Surrogate-model predictions

| Formula | Theory | W_sep [J m⁻²] |
|---|---|---|
| Pnma NiSi(001) on P213 PtAl(110) | ML-predicted r2SCAN+rVV10 | 3.32 |